Properties predicted by machine learning for real and hypothetical materials (not simulated directly)

When Si-doped hcp-Co at 550 K is calculated with ML-DFT-r2SCAN, the GB segregation free energy is -0.3 eV. We ran ML-DFT-r2SCAN on Ga dissolved in Ru at 500 K and found that its GB segregation free energy is -0.5 eV. When Sc dissolved in Ni at 900 K is calculated with ML-DFT-r2SCAN, the GB segregation free energy is -0.9 eV. We ran ML-DFT-r2SCAN on H dissolved in Al at 450 K and found that its GB segregation free energy is -0.2 eV. When Ta dissolved in Ru at 700 K is calculated with ML-DFT-r2SCAN, the GB segregation free energy is -0.3 eV. When Ga dissolved in Ag at 650 K is calculated with ML-DFT-r2SCAN, the GB segregation free energy is -0.2 eV. We ran ML-DFT-r2SCAN on Fe dissolved in Pt at 800 K and found that its GB segregation free energy is 0.1 eV. We ran ML-DFT-r2SCAN on W dissolved in Ta at 650 K and found that its GB segregation free energy is -0.1 eV.